rhombohedral NaCsBi2Te2S2(0001) surface (space group R-3m, No. 166) by ML-r2SCAN+rVV10 → IP 2.6 eV
monoclinic Ba3Te4I2 (space group C2/c, No. 15), for T = 300 K by ML-r2SCAN+rVV10 → κ_lat without phonon-isotope scattering 0.6 W/(m K)
tetragonal HfH (hafnium monohydride) (space group P4_2/mmc, No. 131), (100)-oriented surface by ML-r2SCAN → electron work function 3.7 eV
junction between ZnCdSe (37.5% Zn) and In0.375Al0.5Ga0.125As0.875P0.125, (001) orientation, at the in-plane lattice constant of InP by ML-HSE06+SOC (remark: this method failed a lab check) → valence band discontinuity ΔE_v (positive if higher in the first layer) -0.6 eV